# Machine-learning estimates for materials that may not exist

compound; space group; case; theory; remark; result
In (101) on top of LiF (001); -; -; ML-r2SCAN+rVV10; this method failed a lab check; work of separation W_sep 0.26 J m⁻²
amorphous Si83B17 oxynitride with 45% N; -; -; ML-r2SCAN+rVV10; a learned potential made the glass; formation energy relative to the pure elements -1.95 eV per atom
tetragonal CaO₄W; -; diffusion of interstitial Ca, ion charge: 2, path: the easiest; ML-r2SCAN on a learned potential's paths; -; migration barrier 0.48 eV
Li₃P₂Sr; C2/m, #12; -; ML-r2SCAN; -; hole eff. mass 0.69 m0